junction between SrTiO₃ and KTa₀.₂₅Nb₀.₇₅O₃ on a (001) BaSn₀.₅Ge₀.₅O₃ substrate / an ML model of a dielectric-dependent hybrid + spin-orbit coupling (remark: this method failed a lab check) / electron barrier from the first layer into the second -0.56 eV
Ge/In0.0625Al0.9375As0.125P0.875 on Ge(110) / ML-HSE06 + spin-orbit coupling (remark: this method failed a lab check) / hole barrier from the first layer into the second 1.49 eV
amorphous Al₀.₇₄Si₀.₂₁Sc₀.₀₅OxNy (N/(N+O) = 0.15) / ML-r2SCAN meta-GGA (remark: a learned potential made the glass) / static dielectric constant 8.5
junction between AlAs and GaAs₀.₀₆₂₅P₀.₉₃₇₅ on a (001) GaAs substrate / ML-HSE06 + spin-orbit coupling (remark: this method failed a lab check) / electron barrier from the first layer into the second -0.05 eV
Y₂CoZn₁₆ (R3m) / ML-r2SCAN meta-GGA / plasma frequency 3.02 eV
P-62m TaN(10-11) on R-3c ZnCO3(10-14) / ML-r2SCAN+rVV10 with HSE06 band edges (remark: this method failed a lab check) / electron barrier 2.05 eV
MnCuAu2 (P4/mmm), (102) surface / ML-DFT-LDA / work function 5.03 eV
Y2ThO5 (Pnma) / an ML model of an optimally tuned hybrid with spin-orbit coupling / estimated band gap 5.77 eV
amorphous As₃₀Sb₆Se₆₄ / ML-HSE06 hybrid DFT (remark: a learned potential made the glass) / estimated gap without tail states 2.08 eV
NaAgZrCl₆ (P-31c) / ML-r2SCAN+rVV10 / electron effective mass 4.2 electron masses
GaSb/In0.4375Al0.125Ga0.4375As0.75Sb0.25 on In0.25Al0.75As(001) / ML-HSE06 + spin-orbit coupling (remark: this method failed a lab check) / hole barrier from the first layer into the second 0.64 eV
KSrBO₃ (P6₃/mmc) / ML-r2SCAN meta-GGA / hole mass 2.09 m_e